These calculated values have been blurred a little, so none is exact.

Within approximate HSE06, the metastable E_CBM - E(0/-1) for As-site O paired with As-site N in gallium arsenide (GaAs) (remark: the host may rearrange around N_As–O_As(-1)) comes to 0.70 eV.
We consider N-site P paired with Ga-site In in gallium nitride (GaN), for which the approximate HSE06 pairing energy for neutral pair from neutral constituents (positive if bound) is about -0.38 eV.
The E_seg at the most stable site that approximate r²SCAN assigns to Rh dissolved in Mo at 400 K is -1.45 eV.
For the segregation energy E_seg from the GaAs interior of Se in place of As at the interface of Al0.25Ga0.75As on GaAs(001) (1.56×10¹⁴ per cm²), approximate r²SCAN yields about -0.07 eV.
The approximate PBE0 data give the E_CBM - E(+3/0) for In-site Ge paired with O-site C in bixbyite indium oxide (#206) (remark: at or just beyond a band edge in HSE06) as 0.20 eV.
The segregation energy E_seg from the AlAs interior for Te in place of As at the interface of AlAs on GaAs(001) (1.56×10¹⁴ per cm²), according to approximate r²SCAN, is about -0.01 eV.
Method: approximate r2SCAN+rVV10 with HSE06 band edges; property: conduction band offset (Ca2V2O7 relative to CuInS2); structure: P-1 Ca2V2O7(001) on top of I-42d CuInS2(110); value: about 0.1 eV.
Applied to the Mn-on-Al or Mn-on-Ga substitutional defect at the interface of Al0.25Ga0.75As on (001) GaAs (areal density 1.56 × 10¹⁴ cm⁻²), approximate r²SCAN gives the segregation energy E_seg from the Al0.25Ga0.75As interior as 0.0 eV.
When a H interstitial in o-hafnium oxide (#29) is treated with approximate HSE06, the metastable E_CBM - E(0/-1) is 3.49 eV.
When a Ge vacancy defect paired with Si-site As in zinc-blende Si0.5Ge0.5 (#216, chemically ordered alloy) (remark: As_Si–v_Ge(0) can rearrange into a lower defect; v_Ge(0) can rearrange into a lower defect) is treated with approximate HSE06, the pairing energy for neutral pair from neutral constituents (positive if bound) is about 1.8 eV.
Result for a H interstitial paired with Be-site B in wurtzite beryllium oxide (#186), approximate HSE06 level, metastable E_CBM - E(-2/-3): 1.00 eV.
The approximate HSE06 number for the E(-1/-2) - E_VBM of a C vacancy defect paired with a Si-on-C antisite in 4H-silicon carbide (remark: Si_C–v_C(-2) can rearrange into a lower defect; Si_C–v_C can rearrange into a lower defect) is 3.1 eV.
We report the approximate r2SCAN+rVV10 with HSE06 band edges valence band offset (MoSeTe relative to GeBi2Te4) for a GeBi2Te4/MoSeTe heterobilayer (remark: this method failed a lab check: barrier for holes) as about -0.04 eV.
For Imma Zn2SnO4(010) [spinel (110)] on top of F-43m CuI(110), the conduction band offset (Zn2SnO4 relative to CuI) expected from approximate r2SCAN+rVV10 with HSE06 band edges is about -2.02 eV.
The conduction band offset (AlAs relative to GaAs) that approximate HSE06 assigns to the interface of AlAs grown on (001) GaAs is 0.21 eV.
The approximate r²SCAN result for the diffusion activation energy of vacancy-assisted diffusion of substitutional Au on Nb sites in niobium (Nb) is about 3.2 eV.
For a Si-on-N antisite paired with Si-site Al in β-silicon nitride, the pairing energy for (Al_{Si}-Si_{N})^{+2} formed from Al_{Si}^{0} + Si_{N}^{+2} (positive if bound) at the approximate PBE0 level of theory is about 2.90 eV.
